Surrogate-model predictions

According to estimated r2SCAN+rVV10, a MoSi₂(101)/TbZn(110) stack has an ideal work of separation of 3.06 J/m2.
According to estimated r2SCAN+rVV10, a hexagonal La(0001)/YOF(011̄2) stack (remark: this method failed a lab check: work of separation) has an ideal work of separation of 1.42 J/m2.
According to estimated r2SCAN+rVV10, a Nb₂GaC(0001)/AgBr(100) stack (remark: this method failed a lab check: work of separation) has an ideal work of separation of 2.24 J/m2.
According to estimated r2SCAN+rVV10, an InTe(100)/RbLaS₂(101̄4) stack (remark: this method failed a lab check: work of separation) has an ideal work of separation of 0.64 J/m2.
At the estimated r2SCAN+rVV10 level, Ga(010) on NaCl(110) (rock salt structure) (remark: this method failed a lab check: a work of adhesion's change between two substrates) shows an ideal work of separation of 0.33 J/m2.
At the estimated r2SCAN+rVV10 level, Ir(111) on SiO2(110) (rutile structure) (remark: this method failed a lab check: a work of adhesion's change between two substrates) shows an ideal work of separation of 0.82 J/m2.
At the estimated r2SCAN+rVV10 level, a Nb₃Te(100)/Ta₃N₅(110) stack (remark: this method failed a lab check: work of separation) shows an ideal work of separation of 2.77 J/m2.
According to estimated r2SCAN+rVV10, a LiI(110)/LaInO₃(001) stack has an ideal work of separation of 1.22 J/m2.
At the estimated r2SCAN+rVV10 level, Pb(111) on Sn-terminated Ti₂SnC(0001) (211 MAX structure) (remark: this method has passed no lab check, and failed one on pairs that react) shows an ideal work of separation of 1.14 J/m2.
According to estimated r2SCAN+rVV10, R-3m YOF(01-12) on F-43m GaP(111)B has an ideal work of separation of 1.01 J/m2.
At the estimated r2SCAN+rVV10 level, a Ti₅Te₄(110)/Ti₃Al(101̄0) stack shows an ideal work of separation of 2.37 J/m2.
According to estimated r2SCAN+rVV10, a CaMg₂Sb₂(0001)/BaCu₂S₂(001) stack has an ideal work of separation of 1.3 J/m2.
According to estimated r2SCAN+rVV10, P42/mnm Ti2N(110) on Pnma NiGe(001) has an ideal work of separation of 4.18 J/m2.
According to estimated r2SCAN+rVV10, Fm-3m Rh(111) on Pa-3 SrN2O6(111) (remark: this method failed a lab check: work of separation) has an ideal work of separation of 0.63 J/m2.
According to estimated r2SCAN+rVV10, a KErS₂(101̄1)/Sb₂S₃(101) stack has an ideal work of separation of 0.55 J/m2.
According to estimated r2SCAN+rVV10, a Tc(101̄0)/RbSmSe₂(101̄4) stack (remark: this method failed a lab check: work of separation) has an ideal work of separation of 1.56 J/m2.
According to estimated r2SCAN+rVV10, Be(0001) on PtCoO2(01−12) (delafossite structure) (remark: this method has passed no lab check, and failed one on pairs that react) has an ideal work of separation of 3.04 J/m2.
At the estimated r2SCAN+rVV10 level, a Sn(101)/PtO₂(100) stack (remark: this method failed a lab check: work of separation) shows an ideal work of separation of 2.85 J/m2.
According to estimated r2SCAN+rVV10, Fm-3m Li2Te(110) on Pmn21 Ag3PS4(100) has an ideal work of separation of 0.69 J/m2.
According to estimated r2SCAN+rVV10, a ThP(100)/SrCN₂(011̄2) stack (remark: this method failed a lab check: work of separation) has an ideal work of separation of 1.11 J/m2.
At the estimated r2SCAN+rVV10 level, an Ag(110)/NbAs(001) stack shows an ideal work of separation of 2.72 J/m2.
According to estimated r2SCAN+rVV10, Pnma SrRuO3(100) on I4/m Hf5Te4(110) has an ideal work of separation of 1.84 J/m2.
According to estimated r2SCAN+rVV10, a NdAlO₃(101̄4)/PrN(100) stack has an ideal work of separation of 1.09 J/m2.
At the estimated r2SCAN+rVV10 level, a TmAu(100)/orthorhombic BaTiO₃(100) stack (remark: this method failed a lab check: work of separation) shows an ideal work of separation of 2.83 J/m2.
According to estimated r2SCAN+rVV10, Fm-3m PbS(110) on Pnnm In4Se3(010) has an ideal work of separation of 0.46 J/m2.
According to estimated r2SCAN+rVV10, Im-3m Na(110) on R-3m SnSb2Te4(0001) (remark: this method failed a lab check: work of separation) has an ideal work of separation of 0.9 J/m2.
At the estimated r2SCAN+rVV10 level, Ba(110) on Ni2B(112) (CuAl2 structure) (remark: this method has passed no lab check, and failed one on pairs that react) shows an ideal work of separation of 2.51 J/m2.
At the estimated r2SCAN+rVV10 level, a LaRu₂(100)/SnSe(010) [Cmcm] stack (remark: this method failed a lab check: work of separation) shows an ideal work of separation of 1.72 J/m2.
According to estimated r2SCAN+rVV10, a cubic La(111)/LaMg(111) stack has an ideal work of separation of 1.68 J/m2.
At the estimated r2SCAN+rVV10 level, Pb(111) on Al-terminated AlB₂(0001) (aluminium diboride structure) (remark: this method has passed no lab check, and failed one on pairs that react) shows an ideal work of separation of 1.03 J/m2.
At the estimated r2SCAN+rVV10 level, I-42d AgGaSe2(101) on F-43m LiAlSi(110) shows an ideal work of separation of 1.03 J/m2.
According to estimated r2SCAN+rVV10, a Co₂MnGa(110)/MgI₂(011̄1) stack (remark: this method failed a lab check: work of separation) has an ideal work of separation of 0.67 J/m2.